Estimates from a network trained on simulations for known or invented materials:

Within ML-DFT-r2SCAN, Ca10Sn3CO18 (F-43m, #216) is found to have an orientation-averaged linear expansion coefficient α(300 K) of 8.1 ×10⁻⁶ K⁻¹.
La4CoNi (P21/m) was studied in ML-r²SCAN, quasi-harmonic to first order, where its r²SCAN orientation-averaged coefficient of linear thermal expansion at 300 K equals 8.8 ×10⁻⁶ K⁻¹.
V8CN7 (Fm-3m, #225) was studied in ML-DFT-r2SCAN, where its orientation-averaged linear expansion coefficient α(300 K) equals 7.0 ×10⁻⁶ K⁻¹.
Within ML-DFT-r2SCAN, intermetallic PtGa2 (Fm-3m, #225) is found to have an orientation-averaged linear expansion coefficient α(300 K) of 12.0 ×10⁻⁶ K⁻¹.
Within ML-r²SCAN, quasi-harmonic to first order, plutonium indium silver selenide (Pu2InAg2Se5) (Fd-3m, #227) is found to have a r²SCAN orientation-averaged coefficient of linear thermal expansion at 300 K of 17.0 ×10⁻⁶ K⁻¹.
Within ML-r²SCAN, quasi-harmonic to first order, V3CP (Cmcm) is found to have a r²SCAN orientation-averaged coefficient of linear thermal expansion at 300 K of 7.5 ×10⁻⁶ K⁻¹.
Within ML-DFT-r2SCAN, Ru3Sn (Pmmn) is found to have an orientation-averaged linear expansion coefficient α(300 K) of 9.3 ×10⁻⁶ K⁻¹.
Within ML-DFT-r2SCAN, C5H6O4Zn (P2/c) is found to have an orientation-averaged linear expansion coefficient α(300 K) of 17.0 ×10⁻⁶ K⁻¹.
Within ML-r²SCAN, quasi-harmonic to first order, dysprosium manganese silicide (DyMn2Si2) (I4/mmm, #139) is found to have a r²SCAN orientation-averaged coefficient of linear thermal expansion at 300 K of 10.0 ×10⁻⁶ K⁻¹.
intermetallic NbIn (Pm-3m, #221) was studied in ML-r²SCAN, quasi-harmonic to first order, where its r²SCAN orientation-averaged coefficient of linear thermal expansion at 300 K equals 10.1 ×10⁻⁶ K⁻¹.
magnesium manganese cadmium arsenide (MgMn2CdAs3) (P21/c, #14) was studied in ML-DFT-r2SCAN, where its orientation-averaged linear expansion coefficient α(300 K) equals 15.8 ×10⁻⁶ K⁻¹.
Within ML-DFT-r2SCAN, mercury rhenium oxide (Hg5Re2O10) (P21/c, #14) is found to have an orientation-averaged linear expansion coefficient α(300 K) of 12.0 ×10⁻⁶ K⁻¹.